Surrogate-model predictions

Within estimated r2SCAN+rVV10, hcp Er(10-10) with a L12 Ni3Si(100) overlayer is found to have a work of separation of 4.1 J/m². hexagonal Pd2Ge(10-10) with a tetragonal FePt(001) overlayer was studied in estimated r2SCAN+rVV10, where its work of separation equals 3.8 J/m².